ML-HSE06+SOC predicts that the junction between In0.75Al0.0625Ga0.1875As and MgSe (substrate: GaSb(001)) (remark: this method failed a lab check) has an electron barrier from In0.75Al0.0625Ga0.1875As into MgSe of 1.2 eV.
ML-DFT-r2SCAN predicts that a neutral missing Ba atom in Ba4Nb7C4 (barium niobium carbide) (P4/nmm) (barium chemical potential at its upper limit) has an E_form of 1.3 eV.